Values estimated by a neural network for possibly hypothetical materials (not simulated directly):

With ML-DFT-r2SCAN, we obtain for AgInOS (P21/c, #14) a hole polaron stabilization energy of 64 meV. Calculations on KCr15S24 (P2) with ML-DFT-r2SCAN yield a product of electrical resistivity ρ and carrier mean free path λ of 135 ×10⁻¹⁶ Ω m². With ML-r²SCAN+rVV10, we obtain for Pb4O2SF2 (C2/m, #12) a SOC-corrected cohesive energy of 3.51 eV/atom. With ML-r²SCAN + spin-orbit coupling, we obtain for Cs2CdAsH (I4cm, #108) a r²SCAN energy gap with spin-orbit interaction of 1.48 eV. With ML-r²SCAN+rVV10, we obtain for Sb4As2O3 (R3m, #160) a minimum phonon thermal conductivity of 0.453 W/m-K. With ML-r²SCAN shifted to the HSE06 gap, we obtain for Rb3Mg2BaF9 (P-3m1, #164) a direct absorption onset at α = 1 μm⁻¹ of 9.05 eV. Calculations on hexagonal Ru (0001) on top of hexagonal MnSb (10-10) with ML-r²SCAN+rVV10 yield a work function difference (Ru minus MnSb) of 0.47 eV. Calculations on Y6AgAu5 (Cmmm, #65) with ML-DFT-r2SCAN yield a volume per atom of 23.1 Å³/atom.